ML estimates:

ordered AlSb0.75As0.25 (No. 215) was studied in ML-r²SCAN+rVV10 and r²SCAN, where its largest thin-film piezoelectric coefficient e_31,f equals 0.085 C/m².